Machine-learning estimates, not calculations

Crystal; Functional; Remark; Work of separation [J/m²]
Mo2N(001) (I41/amd)/Bi2TeO6(010) (Cmce) stack; ML-estimated r2SCAN+rVV10; this method failed a lab check: work of separation; 2.58